ML estimates for materials that may not exist:

With ML-r²SCAN with HSE06 band edges, we obtain for the Y3Si5/ZnO(10-10) contact (remark: this method failed a lab check) an electron barrier of -0.36 eV.